Machine-learning estimates, not calculations

cubic V3Si(111)/hexagonal WSe2(0001) by ML-predicted r2SCAN+rVV10 (remark: this method failed a lab check: work of separation) → work of separation (WoS) 1.3 J/m2
Pnma Ca2Ge(001) on Fm-3m KI(100) by ML-predicted r2SCAN+rVV10 → work of separation (WoS) 0.4 J/m2
Cmcm Hf3AlN(001) on Pnma SrHfO3(001) by ML-predicted r2SCAN+rVV10 (remark: this method failed a lab check: work of separation) → work of separation (WoS) 2.1 J/m2
Pmc21 AlGaN2(010) [wurtzite (10-10)] on I4/mmm Sr4As2O(001) by ML-predicted r2SCAN+rVV10 → work of separation (WoS) 1.8 J/m2
P-3m1 SiTe2(0001) on Pnma Sb2S3(100) by ML-predicted r2SCAN+rVV10 (remark: this method failed a lab check: work of separation) → work of separation (WoS) 0.2 J/m2
cubic Pt(111)/hexagonal Lu(10-11) by ML-predicted r2SCAN+rVV10 → work of separation (WoS) 5.6 J/m2
hexagonal ZnO(11-20)/cubic TmN(100) by ML-predicted r2SCAN+rVV10 → work of separation (WoS) 1.4 J/m2
monoclinic CoGe(110)/tetragonal AgAlSe2(101) by ML-predicted r2SCAN+rVV10 (remark: this method failed a lab check: work of separation) → work of separation (WoS) 1.2 J/m2
orthorhombic Hf3AlN(001)/hexagonal Re(10-10) by ML-predicted r2SCAN+rVV10 → work of separation (WoS) 4.4 J/m2
CuPd(110) in contact with HfSiO4(100) by ML-predicted r2SCAN+rVV10 (remark: this method failed a lab check: a work of adhesion's change between two substrates) → interfacial cleavage energy 1 J/m2
P63/mmc Zr3Al3C5(0001) on Fm-3m MgO(100) by ML-predicted r2SCAN+rVV10 (remark: this method failed a lab check: work of separation) → work of separation (WoS) 1.2 J/m2
hexagonal Ti3Al(10-10)/cubic C(111) by ML-predicted r2SCAN+rVV10 (remark: this method failed a lab check: work of separation) → work of separation (WoS) 6.3 J/m2